Estimated by a model fitted to DFT

- tetragonal NbPd3(001)/tetragonal AlInAs2(001) [zincblende (100)] stack: ML-predicted r²SCAN+rVV10 (remark: this method failed a lab check: work of separation) W_sep 2.27 J/m²
- L12 HfIr3(100)/hexagonal copper aluminum oxide (10-10) stack: ML-predicted r²SCAN+rVV10 (remark: this method failed a lab check: work of separation) W_sep 2.53 J/m²